Estimates, from a fitted model

# ML-estimated bandgap [eV]
BiP2.99As0.01Pb3O12 is 3.73
Sr$_{0.5}$Ba$_{0.5}$Ca$_2$Sb$_2$ is 1.52
SmWN$_3$ is 1.41
Mg$_2$Sn$_{0.75}$Ge$_{0.25}$Se$_4$ is 1.80
CsTe2 is 0.93
C4H19Na17.1Fe1.9Hg7N4Se19 is 1.92
K2Zn2BrO7 is 3.59
Na$_2$Cd$_3$Ge$_2$O$_8$ is 3.27
SrICl is 5.86
KSnAsS4 is 2.11
Cs$_{0.1}$Rb$_{0.9}$ZrCuSe$_3$ is 0.93
P-3m1 Zr0.98Mn0.02S2 is 1.85
Se5H4S2 is 2.36
K$_4$Ge(AsS$_3$)$_4$ is 2.16
Sr$_2$SnCO$_6$ is 4.73
Ta$_{0.12}$Nb$_{3.88}$GaSe$_8$ is 0.09